Neural-network predictions for known or invented materials

| Formula | Symmetry | System | Theory | Remark | Result |
|---|---|---|---|---|---|
| Zr6ScNbIr8 | P-3m1 | Zr and Ir on each other's sites, charge: 0 | ML-r²SCAN | - | close anti-site pair energy 1.6 eV |
| monoclinic C18H13ClN2O | P21/c | O monovacancy (VO) | ML-HSE06 | further charges may be stable | (0/+) level relative to the valence band maximum 0.8 eV |
| NaTa0.75Nb0.25O3/SrZr0.25Ti0.75O3 on CaZr0.75Ti0.25O3(001) | - | - | an ML model of a dielectric-dependent hybrid+SOC | this method failed a lab check | valence band offset of NaTa0.75Nb0.25O3 with respect to SrZr0.25Ti0.75O3 -0.1 eV |
| silicon calcium yttrium oxynitride glass (Ca/(Si+Ca+Y) = 0.09, Y/(Si+Ca+Y) = 0.06, N/(N+O) = 0.48) | - | - | ML-r²SCAN | a learned potential made the glass | static relative permittivity ε_r 8 |
| tetragonal KMgScWO6 | P42/mmc | - | ML-TASK | - | estimated band gap 3.2 eV |
| aluminum silicon boron oxynitride glass (Si/(Al+Si+B) = 0.41, B/(Al+Si+B) = 0.12, N/(N+O) = 0.41) | - | - | ML-r2SCAN+rVV10 | a learned potential made the glass | mass density 2.8 g/cc |
| rhombohedral Th2H2TeS2 | R-3m | - | ML-r2SCAN+rVV10 | - | effective mass (holes) 1.3 m0 |
| ZrO2 | P42/nmc | (100) surface, from the bulk band edges | ML-r²SCAN | - | VBM depth below vacuum 6.3 eV |
| KTaO3/SrHfO3 on Ba0.5Pb0.5TiO3(001) | - | - | an ML model of a dielectric-dependent hybrid+SOC | this method failed a lab check | conduction band offset of SrHfO3 with respect to KTaO3 2.4 eV |
| tetragonal WMn12Sn3 | P4/mmm | - | ML-r²SCAN | - | plasma frequency 2.9 eV |
| La4Cu2Ni3Ge8Ir3 | I-4m2 | - | ML-HSE06 | - | estimated band gap 0.0 eV |
| (110) tetragonal GdCd2Si surface | P4/mmm | - | ML-RPBE | - | RPBE adsorption energy of F -1.7 eV |